# Approximate values from a learned model for materials that may not exist

[ML-DFT-r2SCAN] amorphous SiO2/HfO2 stack with an oxide layer whose cations are 50% lutetium and 50% lanthanum (remark: a learned potential made the glass; this method failed a lab check; the HfO2 is largely crystalline): change in threshold voltage = -0.449 V
[ML-PBEsol+U] Ca3AtO6 (No. 148) (remark: without LO-TO splitting): highest optical phonon frequency at Γ = 641 cm-1
[ML-r2SCAN+rVV10] Mg4CaGeS9 (No. 14): shear modulus μ = 30.6 GPa
[an ML model of a learned potential] amorphous As-Se-Sb (40 at.% Se and 3 at.% Sb, balance As): mass density = 4.40 g/cm^3
[ML-r2SCAN+rVV10] Mn3CaSe4 (No. 6): me* = 1.84 m_0
[ML-RPBE] YMg3Au2 (Fm-3c), (331) surface: ΔE_H (RPBE) = -0.50 eV
[ML-r2SCAN+rVV10 with HSE06 band edges] Pb(111) on cuprite-structured Cu2O(111): electron injection barrier = 0.90 eV
[ML-HSEsol] PaGaO4 (No. 13): predicted energy gap = 4.61 eV
[ML-r2SCAN+rVV10 with HSE06 band edges] 1L-arsenene/W(110) (remark: this method failed a lab check): electron injection barrier = 0.88 eV
[ML-r2SCAN with HSE06 band edges] AlN(10-10)–Ba interface (remark: this method failed a lab check): electron injection barrier = 2.51 eV
[ML-r2SCAN with HSE06 band edges] Ge(110)–ZrIr3 interface (remark: this method failed a lab check): electron injection barrier = 0.52 eV
[ML-r2SCAN+rVV10] amorphous Te-Se-Ti-Sb (22 at.% Se, 16 at.% Ti and 4 at.% Sb, balance Te) (remark: a learned potential made the glass): elastic modulus (E) = 22.8 GPa